Estimates, from a fitted model

Columns: ML-estimated Young's modulus [GPa]; ML-estimated thermal conductivity k [W/(m K)]
Li$_3$In$_2$Fe$_3$O$_9$ = 160 5.8
RbTbS$_{0.6}$Te$_{1.4}$ = 50 1.36
Nb$_{4.7}$Co$_{8.3}$ = 280 15.3
YSi2C2 = 220 30.0
MnSi$_2$Ga = 200 10.7
Ti$_{0.28}$Mn$_{0.69}$Nb$_{0.027}$V$_{0.003}$C = 330 16.5
Fm-3m Au0.23Fe0.77 = 130 24.8
Zr$_4$NC$_3$ = 420 35.2
Pbam OB2C = 340 56
I4/mmm V8Ir = 190 22.0
CaTi4Ni3O12 = 260 2.90
Gd$_3$C$_4$ = 150 4.33
Hf2Au4C5 = 140 14.3
Na$_4$Sm$_3$Ge$_4$ = 73 6.4
Co$_2$MoSi$_4$ = 260 27.2
Sm3Er2Ag5Ge5 = 130 1.61
Cr1.84Mo0.16B3 = 450 23.3
Pt$_{0.72}$Ir$_{0.28}$ = 250 54
Zr$_3$Ti$_2$N$_3$O$_2$ = 320 14.7
Ba3Co(SiN)3 = 80 2.24
CeCuGe$_2$ = 120 13.8
CoIn = 140 25.4
SnPd5 = 140 37.5
AlFe$_3$N = 330 12.7